tetragonal YSc$_2$Sr$_2$BaTe$_6$ (P$\bar{4}$m2, No. 115) was studied in ML-r²SCAN+rVV10, where its predicted E$_{gap}$ equals 0.0 eV. Within ML-r2SCAN meta-GGA, Y2CoZnN (Pmma) is found to have a predicted E$_{gap}$ of 0.0 eV.